Approximate values: calculated results with some random noise added.

For reference, the approximate r²SCAN+rVV10 work per unit area to rigidly separate the interface for monolayer MoTe2 on a HfN(100) electrode is about 1.8 J/m^2.
With the approximate r²SCAN+rVV10 functional, the work per unit area to rigidly separate the interface for monolayer SnS on a NiAl(110) electrode works out to 0.80 J/m^2.
In the case of monolayer InSe on IrO2(110), the work per unit area to rigidly separate the interface from approximate r²SCAN+rVV10 is 0.95 J/m^2.
This section concerns the Al2O3–crystalline Os3Ta interface (remark: a learned potential made the glass), whose unrelaxed Wad in approximate r2SCAN is about 3.15 J/m^2.
Checked the approximate r²SCAN+rVV10 work per unit area to rigidly separate the interface for monolayer SnSe on a TaC(100) electrode (remark: the sheet didn't stay whole) and got 0.78 J/m^2.
Going by approximate r²SCAN+rVV10, the work per unit area to rigidly separate the interface for monolayer ZrS2 on As(01-12) should be about 0.33 J/m^2.
With the approximate r²SCAN+rVV10 functional, the work per unit area to rigidly separate the interface for monolayer HfSe2 on Ti(11-20) (remark: the sheet didn't stay whole) works out to 2.6 J/m^2.
The approximate r2SCAN value of the unrelaxed Wad for the HfO2–crystalline AgRe interface (remark: a learned potential made the glass) is 1.85 J/m^2.
Approximate r²SCAN+rVV10 | monolayer MoSe2 on a Cu(100) electrode | work per unit area to rigidly separate the interface | 1.29 J/m^2
Property: unrelaxed Wad; system: crystalline Zr3Mo on amorphous HfSiO4 with 2 O/nm² between them (remark: a learned potential made the glass); approximate r2SCAN value: 2.6 J/m^2.
For the ZrO2–crystalline Ir3Al interface, with 4.5 O/nm² at the interface (remark: a learned potential made the glass), the unrelaxed Wad expected from approximate r2SCAN is about 2.39 J/m^2.
In this work, the work per unit area to rigidly separate the interface for monolayer GaS on ZrN(100) (remark: the sheet didn't stay whole) at the approximate r²SCAN+rVV10 level is about 2.11 J/m^2.
Based on approximate r²SCAN+rVV10, the work per unit area to rigidly separate the interface for monolayer ZrS3 on an AuAl2(111) electrode (remark: the sheet didn't stay whole) is estimated at about 1.9 J/m^2.
In this work, the unrelaxed Wad for the ZrO2–crystalline AlV interface, with 7 O/nm² at the interface (remark: a learned potential made the glass) at the approximate r2SCAN level is 2.8 J/m^2.
The entry for the Al2O3–crystalline NbScN2 interface, with 2 O/nm² at the interface (remark: a learned potential made the glass) records the approximate r2SCAN unrelaxed Wad as 3.03 J/m^2.
